{"formula": "Bi2Si3O9", "sg": "P63/m", "xc": "ML-r2SCAN+D4", "predicted band gap [eV]": 4.35}
{"formula": "monolayer WSSe (S side down) in contact with TaN(110)", "xc": "ML-r2SCAN+rVV10", "unrelaxed work of separation [J/m²]": 1.47}
{"formula": "BeCl2 (beryllium chloride)", "sg": "P6mm", "xc": "ML-r2SCAN+rVV10", "bulk modulus [GPa]": 16.9}
{"formula": "CuUVO6 (copper uranium vanadium oxide)", "sg": "P21/c", "xc": "ML-HSE06", "predicted band gap [eV]": 2.45}
{"formula": "In0.375Ga0.625As0.125Sb0.875/InxAl1−xAs (x = 0.5625), coherently strained to (001)-oriented Si0.0625Ge0.9375", "xc": "ML-HSE06 + SOC", "remark": "this method failed a lab check", "hole barrier from the first layer into the second [eV]": 1.23}
{"formula": "intermetallic Ni8Ir10Pd12Pt9", "sg": "C2/m", "case": "neutral Pd vacancy defect (VPd), Pd-rich", "xc": "ML-LDA", "defect formation energy [eV]": 1.15}
{"formula": "Cd2Zn2Te3Se", "sg": "C2", "xc": "ML-DD-RSH-CAM with spin-orbit coupling", "predicted band gap [eV]": 1.91}
{"formula": "film of Sn(100) on rock salt-structured NaCl(001)", "xc": "ML-r2SCAN+rVV10 with HSE06 band edges", "electron barrier [eV]": 3.13}
{"formula": "P63/mmc Ti3AlC2(0001) on P63/mmc ScAl3C3(0001)", "xc": "ML-r2SCAN+rVV10 with HSE06 band edges", "remark": "this method failed a lab check", "electron barrier [eV]": 0.69}
{"formula": "monolayer GeS in contact with YN(110)", "xc": "ML-r2SCAN+rVV10", "unrelaxed work of separation [J/m²]": 2.74}
{"formula": "KNbxSb1−xO3 (x = 0.75)/AgSbO3, coherently strained to (001)-oriented PrScO3", "xc": "an ML model of a dielectric-dependent hybrid + SOC", "remark": "this method failed a lab check", "hole barrier from the first layer into the second [eV]": -0.76}
{"formula": "amorphous magnesium lanthanum silicon oxide (La/(Mg+La+Si) = 0.23, Si/(Mg+La+Si) = 0.16)", "xc": "ML-r2SCAN", "remark": "a learned potential made the glass", "formation energy [eV/atom]": -3.09}
{"formula": "amorphous hafnium magnesium oxide (Mg/(Hf+Mg) = 0.19)", "xc": "ML-r2SCAN", "remark": "a learned potential made the glass", "static dielectric constant": 18.2}
{"formula": "Y3S4 (yttrium sulfide)", "sg": "R3m", "case": "Y vacancy migration, path: the easiest", "xc": "ML-r2SCAN on a learned potential's paths", "migration barrier [eV]": 1.41}
{"formula": "(110)-oriented Sc5PAs4 surface", "sg": "I4/m", "xc": "ML-RPBE", "adsorption energy of N by RPBE [eV]": 0.71}
{"formula": "LaMnSe3 (lanthanum manganese selenide)", "sg": "Pnma", "case": "(112) surface plane", "xc": "ML-PBEsol", "work function [eV]": 4.92}
{"formula": "Mg2IrCu3", "sg": "R-3m", "case": "(0001) surface", "xc": "ML-r2SCAN", "work function [eV]": 3.62}
{"formula": "monolayer ZrS3 on Pb(111)", "xc": "ML-r2SCAN+rVV10 with HSE06 band edges", "remark": "this method failed a lab check", "electron barrier [eV]": 0.06}
{"formula": "Mn5Cu35S4O28F8", "sg": "Pmmn", "xc": "ML-HSE06", "predicted band gap [eV]": 1.57}
{"formula": "amorphous Si44Y44Al12 oxide", "xc": "ML-r2SCAN+rVV10", "remark": "a learned potential made the glass", "formation energy [eV/atom]": -3.41}
{"formula": "NiZn3(PO4)4", "sg": "Pm", "xc": "ML-r2SCAN+U", "mean electron mass [electron masses]": 3.7}
{"formula": "(011)-oriented intermetallic GdPtSn surface", "sg": "Pnma", "xc": "ML-r2SCAN", "surface energy [J/m²]": 1.15}
{"formula": "Sr2CaAl2N2 (strontium calcium aluminum nitride)", "sg": "P21/m", "xc": "ML-r2SCAN", "resistivity at 300 K [μΩ cm]": 27.1}
{"formula": "CsTbZnSe3", "sg": "Cmcm", "case": "Zr on Tb's site", "xc": "ML-r2SCAN+rVV10 with HSE06 band edges", "remark": "further charges may be stable; 4f levels left out", "transition level above valence band (+1/0) [eV]": 2.04}
{"formula": "Sr5Zn6Hg4Te15 (strontium zinc mercury telluride)", "sg": "Immm", "xc": "ML-r2SCAN", "mean lattice thermal conductivity with one isotope of each element at 300 K by the Boltzmann equation in r2SCAN [W/(m K)]": 0.41}
{"formula": "InSiTe3", "sg": "C2/m", "case": "O-on-Te substitution (OTe), in the growth that favours it most", "xc": "ML-r2SCAN+rVV10 with HSE06 band edges", "remark": "further charges may be stable", "formation energy with Fermi level in mid gap [eV]": 2.17}
{"formula": "(211)-oriented clathrate-II CsNa2Ge17 surface", "xc": "ML-r2SCAN", "surface energy [J/m²]": 0.70}
{"formula": "Na3Sr2TaO6 (sodium strontium tantalum oxide)", "sg": "Fddd", "case": "(010) surface plane, from the bulk band edges", "xc": "ML-r2SCAN+U", "ionization potential [eV]": 4.34}
{"formula": "amorphous Si62Hf17B21", "xc": "ML-r2SCAN", "remark": "a learned potential made the glass; the modulus is about 15% above a fully relaxed glass's", "Young's modulus [GPa]": 120}
{"formula": "Ca3NbAs3O", "sg": "Pnma", "xc": "ML-r2SCAN", "static permittivity": 13.4}
{"formula": "a-MgGeON (27.3 at.% Mg, 16 at.% Ge, 51.6 at.% O and 5.1 at.% N)", "xc": "ML-r2SCAN", "remark": "a learned potential made the glass", "predicted gap with tail states [eV]": 3.07}
{"formula": "ZrAg/SiGe(110) interface", "xc": "ML-r2SCAN with HSE06 band edges", "remark": "this method failed a lab check", "electron barrier [eV]": 0.56}